Rough figures, taken from calculations and perturbed at random

approximate HSE06 gives a complex of the N-on-O substitution and substitutional W on the In site at nearest-neighbour separation in crystalline InGaZnO4, with Ga and Zn ordered in rows a binding energy, neutral complex from neutral partners of 2.19 eV.
approximate r2SCAN predicts that Si migration by the interstitial mechanism in Al2O3 in C2/m (θ-phase, charge +4) (remark: In r2SCAN a form with the displaced host atom further from the guest, or the host further rearranged, lies up to 0.2 eV below the lowest compact form) has a migration energy (along [0 1 0]) of 1.29 eV.
approximate HSE06 gives vacancy-mediated S_O (V_O partner) with charge +2 in HfO2 in P21/c (monoclinic) a migration enthalpy (within the (1 0 0) plane) of 2.83 eV.
approximate HSE06 gives the As_Si-B_Si pair in α-quartz SiO2 a charge-conserving binding energy for As_Si(+1) + B_Si(0) → As_Si–B_Si(+1) of 0.99 eV.
approximate HSE06 predicts that the O-on-As substitution and a vacancy left by a missing Ga atom on neighbouring sites in zinc-blende GaAs in F-43m (remark: v_Ga can rearrange into a lower defect) has a charge-conserving binding energy for O_As(+1) + v_Ga(-3) → O_As–v_Ga(-2) of 2.24 eV.
approximate HSE06 gives Fe on Ga's site next to Ge on Ga's site in β-Ga2O3 in C2/m a +2/+1 charge-state transition energy above the VBM of 0.6 eV.
approximate HSE06 gives the Al-on-Hf substitution next to the Ga-on-Hf substitution in Hf0.5Zr0.5O2 in hafnia's polar orthorhombic form, with Hf and Zr in alternate (001) planes (remark: the host may rearrange around Al_Hf–Ga_Hf(0)) a 0/-2 charge-state transition energy above the VBM of 2.2 eV.
approximate HSE06 gives a vacant N site beside O substituting for N in wurtzite AlN an energy gain upon O_N(0) + v_N(-1) → O_N–v_N(-1) of 1.55 eV.
approximate HSE06 gives the nearest-neighbour configuration of substitutional Mg on the Cu site and Zn substituting for Cu in Cu2O in Pn-3m (remark: the host may rearrange around Mg_Cu–Zn_Cu(0)) a binding energy (positive if they attract) (Mg_Cu(0) + Zn_Cu(0) → Mg_Cu–Zn_Cu(0)) of 1.27 eV.
approximate HSE06 gives Cl on O's site next to Nb on Zr's site in monoclinic ZrO2 an energy released by the reaction Cl_O(-1) + Nb_Zr(-1) → Cl_O–Nb_Zr(-2) of 0.35 eV.
approximate HSE06 gives an interstitial H atom and the N-on-O substitution side by side in hafnon (HfSiO4) a transition level above valence band (+2/0) of 1.22 eV.
approximate HSE06 predicts that interstitial Li beside Li on the Ga site in wurtzite GaN has a complex binding energy for total charge +1 of 0.99 eV.
approximate r2SCAN predicts that Cu_Ta + V_Ta complex in TaC in Fm-3m (rock-salt) has a migration barrier (in all three dimensions) of 4.3 eV.
approximate HSE06 gives a nickel atom at an interstitial site beside sulfur on the silicon site in diamond cubic Si in Fd-3m a fixed-charge binding energy for S_Si(+1) + Ni_i(0) → S_Si–Ni_i(+1) of -0.12 eV.
approximate HSE06 gives Al on Si's site next to interstitial C in 4H-SiC a depth of the 0/-1 level below the CBM of 0.81 eV.
approximate HSE06 gives N substituting for O next to N in place of one O atom in rutile SnO2 in P42/mnm a binding energy (positive if they attract) (between neutral defects) of -0.33 eV.
approximate HSE06 gives the Be_B-H_i complex in cubic BN a binding energy with the Fermi level at the conduction band's bottom of 0.07 eV.
approximate HSE06 gives N on the O sublattice immediately neighbouring a single Al atom replacing In in bixbyite In2O3 (remark: the host may rearrange around Al_In–N_O(+4)) an energy gain upon Al_In(0) + N_O(+4) → Al_In–N_O(+4) of 1.14 eV.
approximate r2SCAN predicts that interstitial O, q = 0 in Si3N4 in P63/m (β-phase) has a diffusion barrier (along [0 0 1]) of 0.65 eV.
approximate r2SCAN predicts that the Mg_Ga-V_Ga pair in charge state -4 in GaP (zinc-blende) (remark: The guest and the vacancy have formal charges of one sign, so they may repel, and be kept together only by the definition; In r2SCAN a form with the empty site further from the guest, or the host further rearranged, lies up to 0.3 eV below the lowest compact form; The r2SCAN search in 216 sites also met a path whose top is at only about 1.8 eV) has a migration enthalpy (in all three dimensions) of 2.25 eV.
approximate HSE06 predicts that the Al_Ti-V_O complex in antiferrodistortive SrTiO3 (remark: sensitive to the host's soft mode; the perfect host can distort, which the reference lacks) has a binding energy with pair and constituents neutral of 3.34 eV.
approximate HSE06 predicts that P on C's site next to S on C's site in diamond (C) has an energy released by the reaction P_C(0) + S_C(-1) + e⁻ → P_C–S_C(-2) of 2.14 eV.
approximate HSE06 gives the Si-on-Ge substitution with a single Y atom replacing Ge as its nearest neighbour in alpha-quartz GeO2 in P3121 (remark: Si_Ge–Y_Ge can rearrange into a lower defect) a transition level above valence band (0/-1) of 1.46 eV.
approximate r2SCAN gives Ni on interstitial sites with charge 0 in Y2O3 (bixbyite) a migration barrier (in all three dimensions) of 1.3 eV.
approximate r2SCAN predicts that Fe_int [+3] in La2O3 in P-3m1 (hexagonal, unpaired electrons: 5) (remark: The lowest form's or the saddle's largest moves, in the smaller cell and then in HSE06, add up to over 0.8 Å, so HSE06's value is less sure) has a migration barrier (within the (0 0 1) plane) of 0.89 eV.
approximate HSE06 predicts that Mo on W's site next to O on Se's site in bulk 2H-WSe2 has a neutral binding energy of 0.09 eV.
approximate HSE06 gives the Re_Mo-V_Mo pair in 2H-MoS2 an energy of the 0/-1 transition above the valence band top of 0.35 eV.
approximate HSE06 predicts that one Ga atom in place of a host Cd atom adjacent to one H atom in an interstitial position in zinc-blende CdTe has a binding energy (positive if they attract) (Fermi level at mid-gap) of 0.26 eV.
approximate r2SCAN gives Zn(Pt) diffusing via V(Pt) in fcc Pt a migration barrier (in all three dimensions) of 1.16 eV.
approximate r2SCAN predicts that substitutional F on the O sublattice diffusing with a O vacancy in charge state +1 in ZrSiO4 in I41/amd (zircon-type) (remark: At the highest saddle the closed shell isn't the lowest electronic state) has a migration barrier (in all three dimensions) of 4.15 eV.
approximate HSE06 predicts that the first-neighbour pair formed by Al on the Si sublattice and C occupying one N site in sinoite (Si2N2O) has a binding energy for all-neutral constituents of 0.51 eV.